# Predictions of a model fitted to DFT for possibly hypothetical materials (not simulated directly)

Calculations on selenium vacancy migration in KSe (space group Fm$\bar{3}$m) (path: the easiest) with ML-r2SCAN on a learned potential's paths yield a migration barrier of 0.68 eV.
Calculations on Na$_2$Rh$_2$O$_7$ (space group P1) with ML-HSE06 yield a predicted band gap of 0.97 eV.